Estimates, from a fitted model

Columns: ML-estimated volume per atom V₀ [Å³]; ML-estimated temperature of fusion [K]; ML-estimated bulk modulus [gigapascals]; ML-estimated Debye temperature [K]; ML-estimated formation enthalpy [eV/at.]
Na5AgO4 is 13.95 1112 51 373 -1.3
LiSrPO4 is 12.35 1567 73 479 -3.1
Br4O2RbRe is 28.7 492 10.3 111 -1.2
Y2Ho is 32.3 1643 41.2 210 -0.08
BaNdFeO4 is 14.43 1908 126 398 -2.9
Cu0.85Ag0.15BiPtSe3 is 22.8 1011 51 178 -0.35
YTi1.8P0.2Ga4 is 17.48 1522 102 386 -0.61
Na2Cd3V2SeO11 is 13.65 1146 72 349 -1.9
La6Cl3O7F is 17.95 2028 91 336 -3.8
orthorhombic La2ZrP3 (Pnma) is 23.7 2207 91 336 -1.7
cubic TaCo2Sn (Fm-3m) is 14.40 1759 196 326 -0.24
NdSnZr3 is 24.7 1795 81 244 -0.52
S2Br8O is 30.6 292 8.1 114 -0.29
La5V3S6O7 is 16.67 1851 103 338 -2.8
rhombohedral FeGeH12O6F6 (R-3) is 9.34 458 27.2 363 -1.5
Be2Zr is 13.28 1912 120 553 -0.28